# Output of a DFT surrogate for materials that may not exist

We ran ML-r2SCAN on intermetallic LaAu4Al8Sn (#99) and found that its root-mean-square Fermi velocity is 7.52 ×10⁵ m/s.
When intermetallic ScZr12In3 (#123) is calculated with ML-r2SCAN, the root-mean-square Fermi velocity is 2.58 ×10⁵ m/s.
We ran ML-r2SCAN on ScTaGeN (#186) and found that its root-mean-square Fermi velocity is 5.75 ×10⁵ m/s.
When CrRu6In5 (Cmmm) is calculated with ML-r2SCAN, the root-mean-square Fermi velocity is 3.59 ×10⁵ m/s.
We ran ML-r2SCAN on Y3Sc6P4AuC (Cmcm) and found that its root-mean-square Fermi velocity is 2.24 ×10⁵ m/s.
We ran ML-r2SCAN+rVV10 on the lanthanum yttrium selenide La7Y3Se14 (#187) and found that its root-mean-square Fermi velocity is 4.00 ×10⁵ m/s.
We ran ML-r2SCAN on intermetallic AuInFe2 (#12) and found that its root-mean-square Fermi velocity is 6.47 ×10⁵ m/s.
We ran ML-r2SCAN on Er2MgGa4PdPt11 (#160) and found that its root-mean-square Fermi velocity is 4.22 ×10⁵ m/s.